Estimates, from a fitted model

For each compound: ML-estimated band gap energy [eV]; ML-estimated static dielectric constant; ML-estimated melting temperature [K]; ML-estimated Youngs modulus [GPa]
Ba0.89Ca0.11ZrO3, 4.9 53 2721 235
tetragonal BaAg2SiSe4 [I-42m, No. 121], 1.8 12 1183 41.1
YbKO2, 4.5 13 2078 128
Cs2MgGe2.7Si0.3Se8, 2.2 9 909 25.6
AlP0.85Sb0.15, 1.9 10 1950 110
InGa2P3, 2.1 12 1390 114
Al0.08Si0.92, 0.9 13 1245 129
Zn2SiGeSb4, 0.72 16 848 76
CdBrCl, 5.0 9 816 27.5
Sr3Sc2SeO5, 4.0 18 2055 129
Li6Al2Te3P6, 1.8 12 1183 64
Hf0.18Ti0.82Se2, 0.09 68 1392 57
BaCo0.96Cr0.04O2, 2.0 14 1744 87
GaAgSb2Se6, 1.4 24 819 36.8
Cu0.01Bi2O0.15Se1.85S, 0.51 110 938 53
Sr4Al8B6O25, 6.3 5.9 1832 99